Estimated by a model fitted to DFT

ML-HSE06 predicts that the As_N-Ni_i pair in wurtzite GaN (remark: shallow levels aren't counted) has a CBM-referenced depth of ε(+2/+1) of 2.29 eV.
surrogate HSE06 gives the first-neighbour pair formed by interstitial H and one C atom in place of a host O atom in anatase (TiO2) an association energy for C_O(0) + H_i(+1) → C_O–H_i(+1) of 0.9 eV.
ML-predicted HSE06 predicts that the Zr_Zn-O_i complex in zinc-blende ZnSe (space group F-43m) (remark: shallow levels aren't counted) has a CBM-referenced depth of ε(+2/+1) of 0.56 eV.
ML-estimated HSE06 predicts that the nearest-neighbour configuration of Ge on the Zr sublattice and substitutional Lu on the Zr site in monoclinic ZrO2 (space group P21/c) has an association energy for Ge_Zr(+1) + Lu_Zr(0) → Ge_Zr–Lu_Zr(+1) of 0.43 eV.
estimated HSE06 gives a complex of a vacancy on the O site and interstitial Cu in monoclinic HfO2 a binding energy (positive if they attract) (Fermi level at mid-gap) of 0.26 eV.
ML-predicted HSE06 gives a complex of F on the Se site and Sn at a W site in 2H-WSe2 a Fermi-level-dependent binding energy at the valence band's top of 0.84 eV.
estimated HSE06 gives the 1NN complex of the S_Si substitutional defect with the Fe interstitial in silicon a pair binding energy (S_Si(+1) + Fe_i(0) → S_Si–Fe_i(+1)) of 0.73 eV.
ML-estimated HSE06 gives a complex of sulfur substituting for oxygen and a F_i interstitial in bixbyite In2O3 a binding energy of the pair in charge state +3 of 1.78 eV.